Surrogate-model predictions

crystal	theory	remark	work of separation [J/m²]
film of I4/mmm TaNi2 (110) on Fd-3m Ge (100)	estimated r²SCAN+rVV10	this method failed a lab check: work of separation	2.72
film of P63/mmc V2AlC (0001) on R-3m KPrO2 (10-14)	estimated r²SCAN+rVV10	this method failed a lab check: work of separation	0.95
film of P-3m1 Ta2C (0001) on I4/mcm Mo2B (101)	estimated r²SCAN+rVV10	-	5.67
film of Im-3m Li (110) on Fm-3m Ag (100)	estimated r²SCAN+rVV10	-	2.01
film of Fm-3m Au (100) on R-3m RbDyO2 (0001)	estimated r²SCAN+rVV10	this method failed a lab check: work of separation	0.52
Zn (0001)/ZrO2-terminated BaZrO3 (001) stack	estimated r²SCAN+rVV10	this method failed a lab check: a work of adhesion's change between two substrates	0.74
film of Fm-3m PtIn2 (110) on Pm-3m VRh3 (110)	estimated r²SCAN+rVV10	-	3.44
film of I41md NbP (001) on I4/mmm Ca4Sb2O (001)	estimated r²SCAN+rVV10	this method failed a lab check: work of separation	1.88